Compound  Space group  Case  Method  Remark  Result
tetragonal TaPt<sub>6</sub>Cu(111)  P4/mmm, No. 123  -  ML-r²SCAN  -  surface energy σ 2.2 J/m2
amorphous Bi33Se67  -  -  ML-r²SCAN  a learned potential made the glass  total dielectric constant (electronic + ionic) 25
trigonal OC  P3m1, No. 156  point defect Sc<sub>C</sub>, in the growth limit that most favours this defect  ML-r2SCAN with HSE06 band edges  further charges may be stable  ΔH<sub>f</sub> (E<sub>F</sub> = E<sub>VBM</sub> + E<sub>g</sub>/2) 4.6 eV
tetragonal HfCoGa<sub>5</sub>  P4/mmm, No. 123  -  ML-r²SCAN  -  B<sub>0</sub> 121 GPa